# Learned estimates of DFT results for known or invented materials (not simulated directly)

Cr2BaSe2O2 in P-1, (101) facet, from the bulk band edges | ML-r2SCAN | ionization energy: 4.61 eV
Gd6TeO12 in R-3, Gd vacancy, at the defect's most favorable μ limit | ML-r2SCAN with HSE06 band edges (remark: further charges may be stable) | formation energy with Fermi level in mid gap: 3.55 eV